Formula	Symmetry	Theory	Lowest plasmon frequency [eV]
YMgGa<sub>2</sub>	Pnma	ML-r2SCAN	13.7